Crystal & Space group & System & Functional & Surface energy σ [J m-2] \\
\hline
Ti$_{3}$BeCr$_{2}$Cu$_{4}$ & Pm, No. 6 & (20$\bar{1}$) surface & ML-r2SCAN meta-GGA & 2.10 \\
Mn$_{3}$VSe$_{8}$ & C2, No. 5 & (20$\bar{1}$) surface & ML-r2SCAN+rVV10 & 0.24 \\
CsTaWN$_{4}$ & P6$_{3}$, No. 173 & (11$\bar{2}$0) surface & ML-r2SCAN+rVV10 & 1.59 \\
BeCd$_{4}$Ge$_{4}$C$_{2}$O$_{17}$ & P23, No. 195 & (110) surface & ML-r2SCAN meta-GGA & 0.96 \\
Ba$_{4}$Au$_{3}$Ge$_{20}$ & Pm$\bar{3}$n, No. 223 & (211) surface & ML-r2SCAN meta-GGA & 0.70 \\
Ag$_{2}$Nb$_{3}$AsSe$_{6}$ & Amm2, No. 38 & (100) surface & ML-r2SCAN meta-GGA & 0.34 \\
Fe$_{2}$Rh & P$\bar{6}$2m, No. 189 & (10$\bar{1}$0) surface & ML-r2SCAN meta-GGA & 2.23 \\
CsThIr$_{3}$Si$_{3}$ & P4/nmm, No. 129 & (110) surface & ML-r2SCAN+rVV10 & 1.18 \\
Fe$_{2}$Ge & Pnma, No. 62 & (001) surface & ML-r2SCAN meta-GGA & 1.40 \\
Co$_{8}$Al$_{3}$ & I4/mmm, No. 139 & (103) surface & ML-r2SCAN meta-GGA & 2.43 \\
Zr$_{5}$PtGa$_{2}$ & I4/mcm, No. 140 & (114) surface & ML-r2SCAN meta-GGA & 1.78 \\
ZnInHfN$_{3}$ & Pm, No. 6 & (10$\bar{1}$) surface & ML-GGA-PBEsol & 1.41 \\
RbMgSbTe3 & Cmc21 & (010) surface & ML-r2SCAN+rVV10 & 0.26 \\
LaZn$_{2}$AsN$_{4}$ & I$\bar{4}$2m, No. 121 & (103) surface & ML-r2SCAN+rVV10 & 1.72 \\
Mn$_{2}$Co$_{2}$Sn$_{3}$ & Pnma, No. 62 & (102) surface & ML-r2SCAN meta-GGA & 1.06 \\
Zr$_{2}$BSe & R$\bar{3}$m, No. 166 & (10$\bar{1}$4) surface & ML-r2SCAN meta-GGA & 1.16 \\